Rough figures, taken from calculations and perturbed at random

approximate HSE06 run on monoclinic HfO2 (P21/c), Ba on Hf's site next to interstitial Cu (remark: Ba_Hf–Cu_i(+3) may not be converged; the host may rearrange around Ba_Hf–Cu_i(+3)) finished: transition level above valence band (+3/+2) = 0.3 eV